Q: What does ML-DFT (PBEsol) give for the (1 0 1) surface of SrNbWO₆ (P2₁2₁2₁)?
A: The electron work function is 3.6 eV.

Task: estimate the ML-r2SCAN meta-GGA result for Ag₃Ga₈Sn (R3m).
Answer: predicted Eg 0.0 eV

Q: What does ML-r2SCAN+rVV10 give for Nb₅Si₃(110) [I4/mcm] on Cs₂ZrCl₆(111) [Fm-3m] (remark: this method failed a lab check)?
A: The interface separation energy is 0.7 J/m².

Q: What does ML-r2SCAN meta-GGA give for the nickel–iridium anti-site defect pair in Ni₂IrO₄ (Immm) (charge: 0)?
A: The energy cost of swapping two nearby atoms is 0.9 eV.